orthorhombic Re6BiSb(111) (No. 69) / ML-DFT (r2SCAN) / work function: 4.30 eV
β-Al1.25Ga0.75O3/β-Al0.5Ga1.5O3 heterojunction grown on β-Ga2O3(−201) / an ML model of a dielectric-dependent hybrid+SOC (remark: this method failed a lab check) / hole barrier from the first layer into the second: -0.24 eV
orthorhombic TiTaAuN (No. 55) / ML-DFT (r2SCAN) / shear modulus: 84 GPa
La6BaAs5 (C2/m) / ML-r2SCAN+rVV10 / bulk modulus: 57 GPa
AcHf3Cr3C6 (P3m1) / ML-r2SCAN, quasi-harmonic to first order / mean linear thermal expansion at 300 K by r2SCAN: 5.9 10⁻⁶/K
YPdPt2 (Pmmn), (100) surface / ML-DFT (r2SCAN) / work function: 4.25 eV
cubic Fr2CuPuI6 (No. 225) / ML-r2SCAN+U / formation energy: -1.35 eV per atom
film of tetragonal MoO2 (001) on PbS (100) / ML-r2SCAN+rVV10 with HSE06 band edges (remark: this method failed a lab check) / electron barrier: -0.23 eV